Output of a DFT surrogate for known or invented materials (not first-principles results)

ML-r2SCAN+rVV10 run on amorphous Fe57Bi19Ge13Nb11 oxide (remark: a learned potential made the glass) finished: E_form = -2.00 eV/atom
ML-r2SCAN+rVV10 run on non-crystalline GeSiSe (atomic ratio Ge:Si:Se = 23:32:45) (remark: a learned potential made the glass) finished: E_form = -0.15 eV/atom
ML-r2SCAN+rVV10 run on non-crystalline Y–B–O (24 at.% Y, 16 at.% B and 60 at.% O) (remark: a learned potential made the glass) finished: E_form = -3.42 eV/atom
ML-r2SCAN+rVV10 run on non-crystalline B–Al–Ge–P–O (16.1 at.% B, 10.9 at.% Al, 8.2 at.% Ge, 2.2 at.% P and 62.5 at.% O) (remark: a learned potential made the glass) finished: E_form = -2.48 eV/atom
ML-r2SCAN+rVV10 run on non-crystalline Ti–Si–Nb–O (15.5 at.% Ti, 14.8 at.% Si, 2.6 at.% Nb and 67.1 at.% O) (remark: a learned potential made the glass) finished: E_form = -3.08 eV/atom
ML-r2SCAN+rVV10 run on non-crystalline AsTeSe (atomic ratio As:Te:Se = 9:62:29) (remark: a learned potential made the glass) finished: E_form = 0.10 eV/atom
ML-r2SCAN+rVV10 run on non-crystalline Al–Hf–Nb–Ta–O (19.4 at.% Al, 8.5 at.% Hf, 5.7 at.% Nb, 1.8 at.% Ta and 64.7 at.% O) (remark: a learned potential made the glass) finished: E_form = -3.27 eV/atom
ML-r2SCAN+rVV10 run on non-crystalline Si–Ta–O–N (32.4 at.% Si, 2.1 at.% Ta, 56.3 at.% O and 9.2 at.% N) (remark: a learned potential made the glass) finished: E_form = -2.64 eV/atom
ML-r2SCAN+rVV10 run on non-crystalline Al–Hf–O (23 at.% Al, 14.1 at.% Hf and 62.8 at.% O) (remark: a learned potential made the glass) finished: E_form = -3.44 eV/atom
ML-r2SCAN+rVV10 run on amorphous B57Ta43 oxide (remark: a learned potential made the glass) finished: E_form = -2.74 eV/atom
ML-r2SCAN meta-GGA run on a-CoCu (atomic ratio Co:Cu = 58:42) (remark: a learned potential made the glass) finished: E_form = 0.18 eV/atom
ML-r2SCAN+rVV10 run on non-crystalline Si–P–O (16.7 at.% Si, 14.2 at.% P and 69 at.% O) (remark: a learned potential made the glass) finished: E_form = -2.62 eV/atom
ML-r2SCAN+rVV10 run on amorphous Si77P21Ge2 oxide (remark: a learned potential made the glass) finished: E_form = -2.78 eV/atom
ML-r2SCAN+rVV10 run on amorphous Mo54W46 at 2.258 g/cm³ (remark: a learned potential made the glass) finished: E_form = 0.49 eV/atom
ML-r2SCAN+rVV10 run on amorphous La56Hf29Nb8Zn7 oxide (remark: a learned potential made the glass) finished: E_form = -3.58 eV/atom
ML-r2SCAN+rVV10 run on amorphous Ge12Se57S20Te11 (remark: a learned potential made the glass) finished: E_form = -0.01 eV/atom
ML-r2SCAN+rVV10 run on non-crystalline AlNH (atomic ratio Al:N:H = 42:32:26, ρ = 1.820 g/cm³) (remark: a learned potential made the glass) finished: E_form = -1.10 eV/atom
ML-r2SCAN+rVV10 run on non-crystalline SiCN:H (43 at.% Si, 11 at.% C, 11 at.% N and 35 at.% H, ρ = 2.484 g/cm³) (remark: a learned potential made the glass) finished: E_form = -0.05 eV/atom
ML-r2SCAN+rVV10 run on non-crystalline Zn–Ge–In–O (16.3 at.% Zn, 12.6 at.% Ge, 11.8 at.% In and 59.3 at.% O) (remark: a learned potential made the glass) finished: E_form = -1.71 eV/atom
ML-r2SCAN+rVV10 run on non-crystalline InSbSe (atomic ratio In:Sb:Se = 17:31:52) (remark: a learned potential made the glass) finished: E_form = -0.27 eV/atom
ML-r2SCAN+rVV10 run on non-crystalline Ta–Hf–Zr–Bi–O (11.3 at.% Ta, 8.4 at.% Hf, 7.1 at.% Zr, 5.5 at.% Bi and 67.6 at.% O) (remark: a learned potential made the glass) finished: E_form = -3.12 eV/atom
ML-r2SCAN+rVV10 run on non-crystalline Al–Li–O (33.3 at.% Al, 11.1 at.% Li and 55.6 at.% O) (remark: a learned potential made the glass) finished: E_form = -3.07 eV/atom
ML-r2SCAN+rVV10 run on non-crystalline FePH (atomic ratio Fe:P:H = 30:57:13, ρ = 2.326 g/cm³) (remark: a learned potential made the glass) finished: E_form = -0.14 eV/atom
ML-r2SCAN+rVV10 run on non-crystalline Hf–Sn–In–O (16.8 at.% Hf, 12 at.% Sn, 5.5 at.% In and 65.8 at.% O) (remark: a learned potential made the glass) finished: E_form = -2.72 eV/atom